Note: every value here is a machine-learned estimate of the named method's result; none was calculated or measured. Some random noise has been added.

Going by surrogate DFT-HSE06, the Eb for neutral defects (energy cost of separating the pair) for a Ga dopant on a Si site paired with the Sc interstitial in 4H-SiC (P6_3mc, no. 186) should be about 3.83 eV.
With exchange and correlation described by surrogate DFT-HSE06, the E_bind (energy cost of separating the pair) for neutral pair from neutral constituents for interstitial S next to interstitial vanadium in zinc-blende GaSb (F-43m) is 1.4 eV.
[surrogate DFT-HSE06] The complex binding energy (neutral defects, energy cost of separating the pair) for a vacancy of Ga next to Si on Ga's site in zinc-blende GaSb (F-43m) is about 0.8 eV.
For the binding energy of the complex (> 0 is attractive) for neutral pair from neutral constituents for a Re_Zr-Va_Zr pair in monoclinic zirconia (P2_1/c, #14), the surrogate DFT-HSE06 value is 3.1 eV.
Turning to a H-on-As substitution neighboring a P-on-Ga substitution (H_As–P_Ga) in zincblende GaAs (F-43m, no. 216), the surrogate DFT-HSE06 association energy (energy cost of separating the pair) for neutral pair from neutral constituents amounts to about 2.1 eV.
The table lists the surrogate DFT-HSE06 binding energy (positive if they attract) (between neutral defects) for a Zn–Mn defect pair (Zn_Al–Mn_Al) in rhombohedral lanthanum aluminum oxide (No. 167) as 1.0 eV.
The value we adopt for the surrogate DFT-HSE06 binding energy (positive if they attract) (between neutral defects) of a defect pair of a Pd substitutional on Sn and an As substitutional on O (PdSn–AsO) in rutile SnO$_2$ (P4$_2$/mnm) is 1.9 eV.
The surrogate DFT-HSE06 data give the binding energy (positive if they attract) (between neutral defects) for Si(As)–Te(As) in B3 AlAs as 1.7 eV.
As for Sb on Zn's site next to Te on Se's site in zinc-blende ZnSe (F-43m), the binding energy E_b (neutral pair from neutral constituents, > 0 is attractive) with surrogate DFT-HSE06 comes out at 0.7 eV.
For a B vacancy complexed with As-site Br in cubic boron arsenide (F4̄3m, #216), we find the surrogate DFT-HSE06 binding energy (positive if they attract) (between neutral defects) to be 2.9 eV.
Entry for MoSe2 monolayer containing one lithium atom adsorbed on the sheet and germanium substituting for Mo as nearest neighbours: surrogate DFT-HSE06 binding energy (separated minus paired, all defects neutral) = 2.0 eV.
For Li_Ga-Mn_Ga in InGaZnO4 (P2/m, No. 10, an ordered alloy), the pair binding energy (neutral pair from neutral constituents, positive = bound) expected from surrogate DFT-HSE06 is about 2.2 eV.
The surrogate DFT-HSE06 value of the complex binding energy (energy released on pairing) for neutral defects for Na on Ge's site next to interstitial Zr in alpha-quartz GeO2 (P3121) is 8.5 eV.
At the surrogate DFT-HSE06 level, the binding energy (positive if they attract) (between neutral defects) for a nearest-neighbor Y<sub>Cd</sub>–Si<sub>Te</sub> pair in zinc-blende CdTe (F-43m, cubic) is about 0.97 eV.
What does surrogate DFT-HSE06 give for the pairing energy for neutral defects (> 0 is attractive) of an In monovacancy adjacent to Au replacing Ga (V<sub>In</sub>–Au<sub>Ga</sub>) in CuAu-type In<sub>0.5</sub>Ga<sub>0.5</sub>As (ordered arrangement of the alloy atoms)? -0.3 eV.
In the surrogate DFT-HSE06 description of a Va_{O}-Mg_{La} pair in rhombohedral lanthanum aluminium oxide, the binding energy of the complex (isolated defects minus complex) for neutral pair from neutral constituents is about 4.3 eV.
Note that the surrogate DFT-HSE06 Eb for neutral pair from neutral constituents (positive = bound) for a Mn–Co defect pair (Mn_Al–Co_i) in alpha-Al2O3 (No. 167) is 2.4 eV.
We report the surrogate DFT-HSE06 binding energy (positive if they attract) (between neutral defects) for a substitutional Ru impurity at the Zn site complexed with a substitutional Br impurity at the S site in cubic ZnS as about 0.65 eV.
